{"formula": "amorphous SiO2/HfO2 with an oxide layer of 50% Po and 50% Zr", "xc": "ML-r²SCAN", "remark": "a learned potential made the glass; this method failed a lab check; the HfO2 is largely crystalline", "threshold shift [V]": -0.679}
{"formula": "amorphous SiO2/HfO2 with an oxide layer of 75% Sc and 25% Gd", "xc": "ML-r²SCAN", "remark": "a learned potential made the glass; this method failed a lab check; the HfO2 is largely crystalline", "threshold shift [V]": -0.209}
{"formula": "amorphous SiO2/HfO2 with an oxide layer of 75% Pb and 25% Cs", "xc": "ML-r²SCAN", "remark": "a learned potential made the glass; this method failed a lab check; the HfO2 is largely crystalline", "threshold shift [V]": -1.329}
{"formula": "stack with a mixed oxide of phosphorus (75%) and carbon (25%) between amorphous SiO2 and amorphous HfO2", "xc": "ML-r²SCAN", "remark": "a learned potential made the glass; this method failed a lab check; the HfO2 is largely crystalline", "threshold shift [V]": -0.558}
{"formula": "amorphous SiO2/HfO2 with an oxide layer of 50% La and 50% Nb, at 3.6×10¹⁴ cations/cm²", "xc": "ML-r²SCAN", "remark": "a learned potential made the glass; this method failed a lab check; the HfO2 is largely crystalline", "threshold shift [V]": -0.374}
{"formula": "amorphous SiO2/HfO2 with an oxide layer of 75% Nb and 25% Zr", "xc": "ML-r²SCAN", "remark": "a learned potential made the glass; this method failed a lab check; the HfO2 is largely crystalline", "threshold shift [V]": -0.163}
{"formula": "stack with a mixed oxide of terbium (75%) and vanadium (25%) between amorphous SiO2 and amorphous HfO2", "xc": "ML-r²SCAN", "remark": "a learned potential made the glass; this method failed a lab check; the HfO2 is largely crystalline", "threshold shift [V]": -0.314}
{"formula": "amorphous SiO2/HfO2 with an oxide layer of 75% Ag and 25% Nd", "xc": "ML-r²SCAN", "remark": "a learned potential made the glass; this method failed a lab check; the HfO2 is largely crystalline", "threshold shift [V]": -0.888}
{"formula": "amorphous SiO2/HfO2 with an oxide layer of 50% Dy and 50% Tm", "xc": "ML-r²SCAN", "remark": "a learned potential made the glass; this method failed a lab check; the HfO2 is largely crystalline", "threshold shift [V]": -0.316}
{"formula": "stack with a mixed oxide of promethium (75%) and indium (25%) between amorphous SiO2 and amorphous HfO2", "xc": "ML-r²SCAN", "remark": "a learned potential made the glass; this method failed a lab check; the HfO2 is largely crystalline", "threshold shift [V]": -0.462}
{"formula": "stack with a mixed oxide of thorium (75%) and vanadium (25%) between amorphous SiO2 and amorphous HfO2", "xc": "ML-r²SCAN", "remark": "a learned potential made the glass; this method failed a lab check; the HfO2 is largely crystalline", "threshold shift [V]": -0.324}
{"formula": "stack with a mixed oxide of aluminum (50%) and magnesium (50%) between amorphous SiO2 and amorphous HfO2", "xc": "ML-r²SCAN", "remark": "a learned potential made the glass; this method failed a lab check; the HfO2 is largely crystalline", "threshold shift [V]": -0.129}
{"formula": "stack with a mixed oxide of lanthanum (75%) and lithium (25%) between amorphous SiO2 and amorphous HfO2", "xc": "ML-r²SCAN", "remark": "a learned potential made the glass; this method failed a lab check; the HfO2 is largely crystalline", "threshold shift [V]": -0.745}
{"formula": "stack with a mixed oxide of yttrium (75%) and tungsten (25%) between amorphous SiO2 and amorphous HfO2", "xc": "ML-r²SCAN", "remark": "a learned potential made the glass; this method failed a lab check; the HfO2 is largely crystalline", "threshold shift [V]": -0.298}
{"formula": "stack with a mixed oxide of technetium (50%) and thulium (50%) between amorphous SiO2 and amorphous HfO2", "xc": "ML-r²SCAN", "remark": "a learned potential made the glass; this method failed a lab check; the HfO2 is largely crystalline", "threshold shift [V]": -0.191}
{"formula": "amorphous SiO2/HfO2 with an oxide layer of 50% Eu and 50% Pr", "xc": "ML-r²SCAN", "remark": "a learned potential made the glass; this method failed a lab check; the HfO2 is largely crystalline", "threshold shift [V]": -0.529}
{"formula": "stack with a mixed oxide of boron (50%) and tantalum (50%) between amorphous SiO2 and amorphous HfO2", "xc": "ML-r²SCAN", "remark": "a learned potential made the glass; this method failed a lab check; the HfO2 is largely crystalline", "threshold shift [V]": -0.218}
{"formula": "stack with a mixed oxide of cerium (75%) and titanium (25%) between amorphous SiO2 and amorphous HfO2", "xc": "ML-r²SCAN", "remark": "a learned potential made the glass; this method failed a lab check; the HfO2 is largely crystalline", "threshold shift [V]": -0.449}
{"formula": "amorphous SiO2/HfO2 with an oxide layer of 50% La and 50% C, at 3.6×10¹⁴ cations/cm²", "xc": "ML-r²SCAN", "remark": "a learned potential made the glass; this method failed a lab check; the HfO2 is largely crystalline", "threshold shift [V]": -0.594}
{"formula": "stack with a mixed oxide of lithium (50%) and phosphorus (50%) between amorphous SiO2 and amorphous HfO2", "xc": "ML-r²SCAN", "remark": "a learned potential made the glass; this method failed a lab check; the HfO2 is largely crystalline", "threshold shift [V]": -0.735}
{"formula": "stack with a mixed oxide of tin (75%) and vanadium (25%) between amorphous SiO2 and amorphous HfO2", "xc": "ML-r²SCAN", "remark": "a learned potential made the glass; this method failed a lab check; the HfO2 is largely crystalline", "threshold shift [V]": -0.080}
{"formula": "stack with a mixed oxide of titanium (75%) and samarium (25%) between amorphous SiO2 and amorphous HfO2", "xc": "ML-r²SCAN", "remark": "a learned potential made the glass; this method failed a lab check; the HfO2 is largely crystalline", "threshold shift [V]": -0.159}
{"formula": "stack with a mixed oxide of tungsten (75%) and zirconium (25%) between amorphous SiO2 and amorphous HfO2", "xc": "ML-r²SCAN", "remark": "a learned potential made the glass; this method failed a lab check; the HfO2 is largely crystalline", "threshold shift [V]": -0.177}
{"formula": "stack with a mixed oxide of cesium (75%) and gallium (25%) between amorphous SiO2 and amorphous HfO2", "xc": "ML-r²SCAN", "remark": "a learned potential made the glass; this method failed a lab check; the HfO2 is largely crystalline", "threshold shift [V]": -1.750}